Approximate values: calculated results with some random noise added.

As for Ti migration by the vacancy mechanism in Ga2O3 (C2/m, β-phase, on Ga's site, paired with a vacancy of Ga, charge -2), the migration energy barrier along the [0 1 0] direction with approximate r2SCAN comes out at 2.67 eV.
Q: What is the approximate r2SCAN change in the band offsets of GaAs relative to Ge for Pb in place of Ge at the interface of GaAs on Ge(001) (0.78×10¹⁴ per cm²)? A: 0.03 eV.
With approximate HSE06, the ΔE<sub>seg</sub> (GaAs bulk → interface) for the In-for-Al or In-for-Ga substitution at the heterointerface of AlAs on (001)-oriented GaAs (1.56×10¹⁴ atoms/cm²) is 0.01 eV.
With exchange and correlation described by approximate HSE06, the migration barrier in the (0 0 1) plane for Fe migration by the interstitial mechanism in YOF (R-3m, rhombohedral, charge +1, unpaired electrons: 3) is 2.85 eV.
The E<sub>seg</sub> per defect obtained with approximate r2SCAN (Ansatz, on a learned potential's structure, mesh ang: 32) for a Σ5 (100) twist grain boundary in Cu (structure 2) with a vacancy at the tight site in a 2-fold supercell is about -0.55 eV.
With approximate r2SCAN, the (-/0) CTL above the VBM for an interstitial H atom paired with C on the O site (H<sub>i</sub>–C<sub>O</sub>) in quartz (silicon dioxide) (P3<sub>2</sub>21) is 4.11 eV.
When an O interstitial paired with Nb on the Hf site (O<sub>i</sub>–Nb<sub>Hf</sub>) in baddeleyite-type hafnium dioxide is treated with approximate HSE06, the metastable (-/0) CTL above the VBM is 1.43 eV.
Within the approximate r2SCAN approximation, the minimum energy found with respect to the nearest pair for charge -2 and defect–defect distance 5.91 Å for Zn on In's site next to Zn on In's site in zinc-blende InP (F-43m) takes the value about -0.17 eV.
Approximate r2SCAN puts the migration barrier in the (1 0 0) plane for H migration by the interstitial mechanism in ZrO2 (P21/c, monoclinic, charge +1) at 0.26 eV.
With approximate HSE06, the E<sub>bind</sub> (> 0 is attractive) for (v<sub>O</sub>–v<sub>O</sub>)<sup>•••</sup> formed from v<sub>O</sub><sup>•</sup> + v<sub>O</sub><sup>••</sup> for an oxygen divacancy (v<sub>O</sub>–v<sub>O</sub>) in rock-salt magnesia is -0.73 eV.
When Rh(001) on Al2SiO5(001) (andalusite structure) is treated with approximate r2SCAN+rVV10 with HSE06 band edges, the φ<sub>Bn</sub> is 4.03 eV.
Question: For Ti on the Mg site paired with Li on the Mg site (Ti<sub>Mg</sub>–Li<sub>Mg</sub>) in cubic magnesia (Fm-3m), what is the E<sub>bind</sub> (> 0 is attractive) for neutral defects in approximate HSE06? Answer: 5.5 eV.
Entry for B for Si in plane 3 (site 1, with 4 Si as neighbours) at a contact of amorphous Ni0.50Si0.50 on Si, sample 1: approximate HSE06 (Ansatz, unrelaxed) change in electron barrier height (ΔΦ<sub>B</sub>,n) = about 0.38 eV.
